Machine-learned estimates follow: all values approximate what the named method would give, and none is a calculation or measurement. Some random noise has been added.

Modelling the Ag(111)/IrO2(110) boundary decorated with phosphorus at an areal density of 2.1 nm^-2 (remark: not checked against measurements) with ML-r2SCAN, one finds that the relaxed work of separation (cost per unit area of detaching the film, with the impurity on the more favourable face) is 0.9 J/m².
The predicted relaxed work of separation (cost per unit area of detaching the film, with the impurity on the more favourable face) for the Au(001)/AlF3(01-12) interface after the addition of sulfur at an areal density of 12.5 nm^-2 (remark: this method failed a lab check: a work of adhesion's change between two substrates), using ML-r2SCAN+rVV10, is about 0.8 J/m².
Modelling a film of Pt(001) on RuO2(100) with 0.45 ML of oxygen at the interface (remark: not checked against measurements) with ML-r2SCAN, one finds that the relaxed separation work (lower of the values for leaving the impurity on the film or on the substrate) is about 1.6 J/m².
Method: ML-r2SCAN; property: relaxed work of adhesion; structure: W(110) bonded to Y2SiO5(-111) with 9.2e14 atoms/cm² of nitrogen in between (remark: not checked against measurements); value: 0.9 J/m².
What does ML-r2SCAN give for the work of separation after relaxation of Cu(001) in contact with ZnO(10-10) across an interface containing an amount of boron equivalent to 0.31 ML (remark: not checked against measurements)? 2.2 J/m².
ML-r2SCAN+rVV10 puts the interfacial work of separation for the Ca(001)-on-Hf-ended HfB2(0001) interface carrying 1.33 ML of sulfur (remark: this method has passed no lab check, and failed one on pairs that react) at 1.6 J/m².
Within ML-r2SCAN, the relaxed work of separation (impurity left on the energetically preferred surface) for a layer of Pt(111) on a substrate of baddeleyite-type HfO2(001) with an amount of sulfur equivalent to 0.67 ML sandwiched between them (remark: not checked against measurements) comes to 0.3 J/m².
With the ML-r2SCAN functional, the interfacial work of separation (both surfaces relaxed, impurity retained by the one that binds it more strongly) for the Na(110)/B-ended TiB2(0001) stack with an amount of nitrogen equivalent to 1.67 ML between the layers (remark: not checked against measurements) works out to 1.5 J/m².
In this work, the relaxed work of separation (cost per unit area of detaching the film, with the impurity on the more favourable face) for Bi(0001) bonded to corundum-type Al2O3(0001) with chlorine at 2.14 monolayer coverage in between (remark: not checked against measurements) at the ML-r2SCAN level is 0.6 J/m².
ML-r2SCAN | Sn(100) deposited over nitrogen at an areal density of 2.9 nm^-2 on B-ended ScB2(11-21) (remark: not checked against measurements) | relaxed separation work (lower of the values for leaving the impurity on the film or on the substrate) | about 1.78 J/m²
In ML-r2SCAN, the relaxed separation work (lower of the values for leaving the impurity on the film or on the substrate) associated with the Pt(001)/InTaO4(010) junction incorporating zirconium at 3/4 monolayer coverage (remark: not checked against measurements) is about 2.86 J/m².
In the case of Sc(0001) in contact with B-ended HfB2(0001) across an interface containing carbon at a dose of 8.4e14 cm^-2 (remark: this method has passed no lab check, and failed one on pairs that react), the relaxed separation work (lower of the values for leaving the impurity on the film or on the substrate) from ML-r2SCAN+rVV10 is 4.1 J/m².
For the interfacial work of separation for the NiAl(110)/NiSi2(110) boundary decorated with carbon at 0.44 monolayer coverage (remark: not checked against measurements), the ML-r2SCAN value is about 1.96 J/m².
